Estimates from a network trained on simulations

1. Pb1 S4 Ti1 in No. 12: ML-HSE06 + spin-orbit coupling hole eff. mass 0.45 m₀
2. As1 Ca4 I2 Sb1 in No. 10: ML-r2SCAN+rVV10 hole eff. mass 0.77 m₀